Zr2FeW2O7 in Immm / ML-r2SCAN / heat of formation -2.41 eV per atom
AgMg (110) in contact with anatase-structured TiO₂ (101) / ML-r2SCAN+rVV10 (remark: this method failed a lab check) / work of interfacial separation per unit area 1.12 J m⁻²
amorphous Fe69B23Mo8 / ML-r2SCAN (remark: a learned potential made the glass; the modulus is about 15% above a fully relaxed glass's) / modulus of elasticity 183 GPa
hexagonal LaCd₂ in P6/mmm, hexagonal / ML-r2SCAN / predicted energy gap 0.00 eV